This document contains no calculations or measurements, only machine-learned estimates of what each named method would give. Some random noise has been added.

Going by surrogate HSE06 hybrid DFT, the association energy (neutral defects, positive if bound) for the Zr–Sb complex (Zr_i–Sb_Se) in 2H-tungsten diselenide should be about 1.2 eV.
In this work, the pair binding energy (energy of the isolated neutral defects minus that of the neutral pair) for substitutional F on the S site and an adsorbed W atom on neighbouring sites in MoS2 monolayer at the surrogate HSE06 hybrid DFT level is 2.6 eV.
The table lists the surrogate r2SCAN meta-GGA segregation energy per dopant atom for the AuZn (relaxed from COD 1510322)/Ge(001) heterointerface hosting an interstitial Hf atom (remark: an idealized interface) as about -2.4 eV.
In surrogate r2SCAN+rVV10, the relaxed separation energy per unit area associated with Au(001) in contact with MgO(001) across an interface containing 0.30 ML of F (remark: this method failed a lab check: a work of adhesion's change between two substrates) is 0.98 J/m².
Going by surrogate HSE06 hybrid DFT, the vacancy-dopant cluster binding energy (amount by which the neutral cluster lies below all its isolated neutral parts) for a dopant-vacancy complex of composition B3BeV in diamond cubic Si should be 3.4 eV.
According to surrogate HSE06 hybrid DFT, the binding energy of the complex (neutral defects, positive if bound) for a defect pair of the Ag interstitial and B at a substitutional site in diamond cubic silicon equals about 1.22 eV.
As for BaGe6 on Si(001) with substitutional Se on the Si site at the interface (remark: an idealized interface), the interfacial dopant segregation energy with surrogate r2SCAN meta-GGA comes out at -2.9 eV.
As for the Rh(111)/LiF(001) junction incorporating a sheet density of 6.9e14 S atoms per cm² (remark: not checked against measurements), the work of separation after relaxation with surrogate r2SCAN meta-GGA comes out at 0.1 J/m².
Result for the Pb(111)/B-terminated VB2(0001) interface after the addition of O at a coverage of 0.57 ML (remark: not checked against measurements), surrogate r2SCAN meta-GGA level, work of separation (relaxed, with the impurity staying on whichever surface gives the lower energy): 0.8 J/m².
For a system consisting of one Ru atom in an interstitial position at an interface site in the Mo3Ge/Ge(110) stack (remark: an idealized interface), the surrogate r2SCAN meta-GGA solute segregation energy (energy with the dopant at its preferred interface site less that with it in the semiconductor) is -2.6 eV.
Evaluating the binding energy (positive if they attract) (between neutral defects) for the complex formed by an As vacancy and a Ti interstitial defect in aluminum arsenide (AlAs) with surrogate HSE06 hybrid DFT gives 2.5 eV.
Property: pairing energy (energy released on pairing) for neutral pair from neutral constituents; system: a manganese–manganese defect pair (Mnᵢ–Mnᵢ) in ZnO; surrogate HSE06 hybrid DFT value: about 2.5 eV.
Property: interstitial detachment energy (cost of moving the added interstitial far from the cluster, all species neutral); system: one Zr atom in an interstitial position attached to the vacancy-dopant cluster Sb4V in α-germanium; surrogate HSE06 hybrid DFT value: 1.4 eV.
In the surrogate r2SCAN+rVV10 description of Ag(111) on WSi2(001) with a sheet density of 7.3e14 P atoms per cm² where the two meet (remark: this method has passed no lab check, and failed one on pairs that react), the work of adhesion (energy per area to part the interface into relaxed surfaces, leaving the impurity where the energy is lower) is 0.89 J/m².
Next is Li on Ge's site next to interstitial O in zinc-blende SiGe (F-43m, an ordered alloy), where surrogate HSE06 hybrid DFT puts the binding energy Eb for neutral defects (positive if bound) at about 2.2 eV.
[surrogate HSE06 hybrid DFT] The binding energy (positive if they attract) (between neutral defects) for the (Re_Ge–Niᵢ) defect complex in zinc-blende Si₀.₅Ge₀.₅ (F4̄3m, no. 216, atomically ordered alloy) is about 1.6 eV.
